{"compound": "CsSe3S3", "space_group": "P-1", "method": "ML-r2SCAN+rVV10", "effective mass of electrons [m₀]": 1.23}
{"compound": "SnMnO3", "space_group": "R-3", "method": "ML-r2SCAN+U", "effective mass of electrons [m₀]": 0.29}
{"compound": "Be4SnS6", "space_group": "Cc", "method": "ML-DFT-r2SCAN", "effective mass of electrons [m₀]": 0.62}
{"compound": "Hf3Zr3GaO13", "space_group": "Amm2", "method": "ML-DFT-r2SCAN", "effective mass of electrons [m₀]": 3.5}